# Predictions of a model fitted to DFT for real and hypothetical materials (not simulated directly)

Formula	Symmetry	Functional	Estimated E$_{gap}$ [eV]
Pd$_{2}$As	Fm$\bar{3}$m, cubic	ML-r2SCAN	0.00
Cd$_{6}$Mg$_{7}$H$_{26}$	C2/m, monoclinic	ML-r2SCAN	3.03
Ag$_{2}$AuZn$_{8}$	C2/m, monoclinic	ML-r2SCAN	0.00
Sr5Bi4	Fd-3m	ML-r2SCAN	0.00
Sr$_{3}$ZnS$_{2}$O$_{6}$	P2$_{1}$, monoclinic	ML-r2SCAN	3.64
SnAsBr	P2$_{1}$/m, monoclinic	ML-r2SCAN+rVV10	0.26
La$_{2}$Co$_{2}$GeSiN	Cm, monoclinic	ML-r2SCAN	0.00
Hf$_{2}$WPt	P4/mmm, tetragonal	ML-r2SCAN	0.00
MnSc$_{2}$SnO$_{6}$	Cm, monoclinic	ML-r2SCAN	1.56
MoLi$_{6}$Si	P4/mmm, tetragonal	ML-r2SCAN	0.00
Hf$_{15}$N$_{16}$	Im$\bar{3}$m, cubic	ML-r2SCAN	0.00
Rb$_{2}$Pa$_{2}$Ag$_{2}$Te$_{3}$S$_{3}$	I$\bar{4}$2d, tetragonal	ML-r2SCAN+rVV10	0.47
CuGa$_{2}$ZrO$_{6}$	P2$_{1}$/m, monoclinic	ML-r2SCAN+U	2.03
V$_{2}$Ga$_{3}$Ir$_{4}$	C2/m, monoclinic	ML-r2SCAN	0.00
Pt$_{3}$Bi$_{2}$Te$_{2}$	I2$_{1}$3, cubic	ML-r2SCAN	0.00
NiPd$_{2}$Rh$_{3}$	C2/c, monoclinic	ML-r2SCAN	0.00